Machine-learning estimates, not calculations

With ML-predicted r2SCAN+rVV10, we obtain for cubic VN(100) covered by tetragonal Ta2B(101) a separation work of 3.99 J/m^2.
With ML-predicted r2SCAN+rVV10, we obtain for I4/mcm V5Si3(110) on Pm-3m HfRu(110) a separation work of 4.25 J/m^2.
Calculations on Pbca HfO2(010) on Pnma La2TiO5(100) with ML-predicted r2SCAN+rVV10 yield a separation work of 2.34 J/m^2.
Calculations on rhombohedral SrCN2(01-12) covered by tetragonal CuGaSe2(110) with ML-predicted r2SCAN+rVV10 yield a separation work of 0.91 J/m^2.
Calculations on cubic CdTe(110) covered by orthorhombic SrNbO3(100) with ML-predicted r2SCAN+rVV10 (remark: this method failed a lab check: work of separation) yield a separation work of 1.07 J/m^2.
With ML-predicted r2SCAN+rVV10, we obtain for C2/m HgCdO2(11-1) on Pmn21 AgCu2PS4(010) a separation work of 0.67 J/m^2.
With ML-predicted r2SCAN+rVV10, we obtain for the TiB(210) (FeB structure)/Cd(0001) interface (remark: this method has passed no lab check, and failed one on pairs that react) an ideal work of separation (W_sep) of 2 J/m^2.
With ML-predicted r2SCAN+rVV10, we obtain for cubic PbSe(110) covered by cubic YZn(110) (remark: this method failed a lab check: work of separation) a separation work of 1.58 J/m^2.
Calculations on the CaTiO3(001) (orthorhombic perovskite structure)/V(110) interface with ML-predicted r2SCAN+rVV10 (remark: this method failed a lab check: a work of adhesion's change between two substrates) yield an ideal work of separation (W_sep) of 2.52 J/m^2.
With ML-predicted r2SCAN+rVV10, we obtain for tetragonal Ta2Ni(110) covered by orthorhombic HfSi(001) a separation work of 3.92 J/m^2.
Calculations on P63/mmc Tl(10-10) on P6/mmm HfB2(10-11) with ML-predicted r2SCAN+rVV10 yield a separation work of 1.59 J/m^2.
Calculations on trigonal SrMg2As2(0001) covered by orthorhombic BaTiO3(010) with ML-predicted r2SCAN+rVV10 yield a separation work of 1 J/m^2.